Q: What does ML-r2SCAN give for Sc15VCo8Pt8 (F-43m)?
A: The magnetisation μ0M is 0.080 T.